Values estimated by a neural network for real and hypothetical materials (not calculations).

Sr2Nb2O7 [Cmc21], at 300 K; ML-r2SCAN; percent 4-phonon contribution to τ⁻¹ of heat-carrying phonons: 12
orthorhombic Ba2ZnAsP [#36], temperature: 300 K; ML-r²SCAN+rVV10; percent 4-phonon contribution to τ⁻¹ of heat-carrying phonons: 10
Ba3Cr3As4P2O21 [P-1], at 300 K; ML-r²SCAN+U; percent 4-phonon contribution to τ⁻¹ of heat-carrying phonons: 11
orthorhombic Al8Zn3Cd2Cu2O19 [#63], temperature: 300 K; ML-r2SCAN; percent 4-phonon contribution to τ⁻¹ of heat-carrying phonons: 9
hexagonal BaTiSi3Te9 [#188], temperature: 300 K; ML-r2SCAN; percent 4-phonon contribution to τ⁻¹ of heat-carrying phonons: 12
orthorhombic MgLaAgTe2S [#63], temperature: 300 K; ML-r²SCAN+rVV10; percent 4-phonon contribution to τ⁻¹ of heat-carrying phonons: 11
YBiV2O8 [I-4m2], at 300 K; ML-r2SCAN; percent 4-phonon contribution to τ⁻¹ of heat-carrying phonons: 12
Tl2CaSiO4 [C2221], at 300 K; ML-r2SCAN; percent 4-phonon contribution to τ⁻¹ of heat-carrying phonons: 24